Surrogate-model predictions

Calculations on cubic MgAg(100) on tetragonal CuGaSe2(110) with estimated r2SCAN+rVV10 (remark: this method failed a lab check: work of separation) yield a work of separation of 1.21 J/m^2.
Calculations on cubic Mo3Si(100) on trigonal MgBe2N2(0001) with estimated r2SCAN+rVV10 (remark: this method failed a lab check: work of separation) yield a work of separation of 1.46 J/m^2.